formula, space group, case, method, remark, result
amorphous Pb35Ti24Se24Bi17 oxide, -, -, ML-r2SCAN+rVV10, a learned potential made the glass, formation energy -1.80 eV/atom
Pb (111) (Fm-3m)/PtAs2 (100) (Pa-3) interface, -, -, ML-r2SCAN+rVV10, this method failed a lab check, work of separation 1.29 J/m²
non-crystalline Zr15.6Al13.1Hf6.7O64.5, -, -, ML-r2SCAN meta-GGA, a learned potential made the glass, static dielectric constant 17.5
NiGe (101) (Pnma)/Mg2Sn (111) (Fm-3m) interface, -, -, ML-r2SCAN+rVV10, this method failed a lab check, work of separation 1.61 J/m²
Ag3Li4Lu7SnO16, R3m, -, ML-HSE06 hybrid DFT, without LO-TO splitting, top optical phonon 697 cm⁻¹
a-NiWMo (atomic ratio Ni:W:Mo = 68:27:5), -, -, ML-r2SCAN meta-GGA, a learned potential made the glass, formation energy 0.14 eV/atom
Hf4Ru3Rh, Pmmm, (112) surface, ML-r2SCAN meta-GGA, -, work function 4.33 eV
amorphous Si44Y30Al26 oxide, -, -, ML-r2SCAN+rVV10, a learned potential made the glass, formation energy -3.31 eV/atom
Cu2MgO3, Pmmn, "Mg vacancy diffusion, ion charge: 2, path: the easiest", ML-r2SCAN on a learned potential's paths, -, migration barrier 1.45 eV
Hg3Bi3Sb6S2O, Pm-3m, -, ML-r2SCAN+rVV10, -, bulk modulus 55 GPa
(001)-oriented AgPd2Te4 surface, P2/m, -, ML-r2SCAN meta-GGA, -, work function 4.60 eV
SiO2 (01-11) (P3221)/BaS3 (001) (P-421m) interface, -, -, ML-r2SCAN+rVV10, this method failed a lab check, work of separation 1.11 J/m²